# Values estimated by a neural network for possibly hypothetical materials (not calculations)

BaSrSn (Pnma), (001) surface plane / ML-r2SCAN / predicted E_g,surf: 0.31 eV
Na₄Mg₃NiMo₂O₁₀ (Pmn2₁), (010) surface plane / ML-r²SCAN+U / predicted E_g,surf: 1.04 eV
Fr₂SO₂F₅ (R32), (011̄2) surface plane / ML-r2SCAN / predicted E_g,surf: 3.29 eV
bismuth diselenide (Fdd2), (110) surface plane / ML-r²SCAN+rVV10 / predicted E_g,surf: 0.67 eV
BaGa₂ZrO₆ (P1̄), (010) surface plane / ML-r2SCAN / predicted E_g,surf: 3.72 eV
tin(II) bromide (C2/m), (100) surface plane / ML-r²SCAN+rVV10 / predicted E_g,surf: 2.26 eV
Sr₅Si₂P₆ (Pbam), (100) surface plane / ML-r²SCAN+rVV10 / predicted E_g,surf: 0.44 eV
SrLa₂Al₂O₇ (I4/mmm), (103) surface plane / ML-r2SCAN / predicted E_g,surf: 3.13 eV